| crystal | space group | system | theory | VBM depth below vacuum [eV] |
|---|---|---|---|---|
| KInS<sub>2</sub>(10-14) surface | R-3m | from the bulk band edges | ML-DFT (r2SCAN) | 5.23 |
| LiCaP | F-43m | (110) surface, from the bulk band edges | ML-r²SCAN+rVV10 | 4.22 |
| TlAg<sub>2</sub>AsS<sub>4</sub>(10-10) surface | P-3 | from the bulk band edges | ML-hybrid DFT (HSE06) | 5.90 |
| InNbO<sub>3</sub>(11-26) surface | R-3 | from the bulk band edges | ML-hybrid DFT (HSE06) | 4.74 |
| CaNb<sub>2</sub>O<sub>3</sub>(PaO<sub>4</sub>)<sub>2</sub>(010) surface | C2/c | from the bulk band edges | ML-DFT (r2SCAN) | 7.52 |
| Ca<sub>7</sub>AlGe<sub>10</sub>C<sub>14</sub>N<sub>5</sub>(110) surface | I-42d | from the bulk band edges | ML-hybrid DFT (HSE06) | 4.42 |
| gallium(III) sulfide(01-12) surface | R-3c | from the bulk band edges | ML-DFT (r2SCAN) | 6.37 |
| SrZnS<sub>2</sub>(100) surface | P2<sub>1</sub>/c | from the bulk band edges | ML-r²SCAN+rVV10 | 5.67 |
| Mg<sub>2</sub>BeAl<sub>3</sub>In<sub>3</sub>Te<sub>12</sub>(301) surface | I4<sub>1</sub>/amd | from the bulk band edges | ML-r²SCAN+rVV10 | 5.67 |
| LaSeS<sub>4</sub>·5H<sub>2</sub>O(001) surface | P-1 | from the bulk band edges | ML-hybrid DFT (HSE06) | 6.30 |
| MnCN2 | R-3m | (10-14) surface, from the bulk band edges | ML-hybrid DFT (HSE06) | 5.53 |
| NaAg<sub>3</sub>Th<sub>2</sub>O<sub>6</sub>(0001) surface | R3m | from the bulk band edges | ML-hybrid DFT (HSE06) | 4.53 |